# Approximate values from a learned model for materials that may not exist (not calculations)

Task: estimate the ML-DFT-r2SCAN result for Sc5Ti8Ga2Ge4C14 (P4/mbm, No. 127).
Answer: real part of the dielectric function at 633 nm 5.5

Q: What does ML-DFT-r2SCAN give for MnIn15 (P-6m2, No. 187)?
A: The real part of the dielectric function at 633 nm is -38.0.

Q: What does ML-DFT-r2SCAN give for La15In7Bi2Pt12 (C2/m, No. 12)?
A: The real part of the dielectric function at 633 nm is 1.0.

Q: What does ML-DFT-r2SCAN give for Sc4BI3Cl2 (C2/m, No. 12)?
A: The real part of the dielectric function at 633 nm is 6.1.

Q: What does ML-DFT-r2SCAN give for Ba3AgAc2O9 (P-3m1, No. 164)?
A: The real part of the dielectric function at 633 nm is 2.0.

Task: estimate the ML-DFT-r2SCAN result for MgPt5Sb (R-3, No. 148).
Answer: real part of the dielectric function at 633 nm -3.8

Task: estimate the ML-DFT-r2SCAN result for TiCoIrAl (F-43m, No. 216).
Answer: real part of the dielectric function at 633 nm 17.5

Q: What does ML-DFT-r2SCAN give for La3Cu2Au2 (Fmm2, No. 42)?
A: The real part of the dielectric function at 633 nm is -10.4.